Machine-learning estimates for materials that may not exist (not simulated directly)

We ran ML-r2SCAN+U and HSE06 on trigonal MgZnNiZr3O9 (space group P3, No. 143) and found that its optical dielectric constant is 4.2.
When monoclinic Bi4Te3PbO16 (space group C2/m, No. 12) is calculated with ML-r²SCAN, the ε_elec from r2SCAN is 5.2.
We ran ML-HSE on rhombohedral MgCd4Te5 (space group R3m, No. 160) and found that its optical dielectric constant is 6.6.
We ran ML-r²SCAN on rhombohedral Rb2SiTe3O12 (space group R-3m, No. 166) and found that its ε_elec from r2SCAN is 3.5.